Output of a DFT surrogate for materials that may not exist

W$_{23}$Mo$_{17}$Ti$_{11}$B$_{49}$ glass
functional: ML-r2SCAN
remark: a learned potential made the glass
energy of formation: -0.19 eV atom⁻¹

Mg6AgGa2 (C2/m)
functional: ML-r2SCAN
elastic shear modulus: 20.7 GPa

CoPt$_4$Cu$_5$ (#2)
functional: ML-r2SCAN
bulk modulus B: 206 GPa

Cu2AlBS4 (I-4), C on S's site
functional: ML-HSE06
remark: further charges may be stable
ε(1-/0) − E$_v$: 0.86 eV

Hg2GeSe4 (Pc), neutral Se vacancy, Se-rich
functional: ML-r2SCAN+rVV10
formation energy: 1.31 eV

(SrO)$_{0.33}$(TiO$_2$)$_{0.3}$(MgO)$_{0.26}$(HfO$_2$)$_{0.11}$ glass
functional: ML-r2SCAN+rVV10
remark: a learned potential made the glass
mass density: 4.59 g/cc

V3Mn4Si4 (Immm), (011) surface
functional: ML-r2SCAN
E$_{ad}$ of O using r²SCAN: -1.77 eV

Mg$_4$Fe$_2$Co$_7$Ge$_3$ (#12)
functional: ML-r2SCAN
plasma frequency ω$_p$: 3.08 eV

(Al$_2$O$_3$)$_{0.276}$(SiO$_2$)$_{0.507}$(Sc$_2$O$_3$)$_{0.216}$ glass
functional: ML-HSE06
remark: a learned potential made the glass
estimated band gap (tail states included): 5.53 eV

β-Ga$_{1.5}$Al$_{0.5}$O$_3$/β-Al$_{0.75}$In$_{0.5}$Ga$_{0.75}$O$_3$ heterostructure grown on β-In$_{0.25}$Ga$_{1.75}$O$_3$($\bar{2}$01)
functional: an ML model of a dielectric-dependent hybrid + spin-orbit coupling
remark: this method failed a lab check
ΔE$_c$ (second layer relative to the first layer): -0.01 eV

Ga$_3$P$_5$O$_{12}$ (#1)
functional: ML-r2SCAN+D4
ε(0): 8.4

Sc3RbO (I4/mcm)
functional: ML-r2SCAN+rVV10
ΔE$_f$: -1.07 eV atom⁻¹

V$_4$Co$_4$Ir$_5$Ru$_5$ (#229)
functional: ML-r2SCAN, quasi-harmonic to first order
r²SCAN orientation-averaged coefficient of linear thermal expansion at room temperature: 8.4 ppm/°C

ZrNbN2 (R-3m)
functional: ML-PBEsol
elastic shear modulus: 162 GPa

VIr3 on AlP(110)
functional: ML-r2SCAN with HSE06 band edges
remark: this method failed a lab check
φ$_{Bn}$: 0.74 eV

Sr10Sc2N7 (P-3m1)
functional: ML-r2SCAN
bulk modulus B: 33.4 GPa

Sr$_3$In$_2$Cu$_{10}$Si$_3$ (#59)
functional: ML-PBEsol
estimated VBM–CBM gap: 0.00 eV

AlAs0.9375Sb0.0625/GaAs0.125Sb0.875 on GaAs(001)
functional: ML-HSE06 + spin-orbit coupling
remark: this method failed a lab check
ΔE$_c$ (second layer relative to the first layer): 0.14 eV

SnGeS$_4$ (#11)
functional: ML-HSE06
clamped-ion dielectric permittivity ε(∞): 6.02

CoMn$_3$N$_4$(001) surface (#65)
functional: ML-RPBE
RPBE E$_{ad}$(CO): -0.56 eV

Ba$_2$SrCu$_3$O$_6$ (#59)
functional: ML-r2SCAN
m$_e$*: 1.41 m0

Ca (111) bonded to LaOCl (001)
functional: ML-r2SCAN+rVV10
remark: this method failed a lab check
ideal work of separation (W$_{sep}$): 0.41 J/m^2

Rb2HgS2 (Ibam)
functional: ML-r2SCAN+rVV10 and HSE06
ε(0): 8.7

amorphous ZrYON (34.5 at.% Zr, 6.1 at.% Y, 22 at.% O and 37.4 at.% N)
functional: ML-r2SCAN
remark: a learned potential made the glass
static dielectric constant: 28.6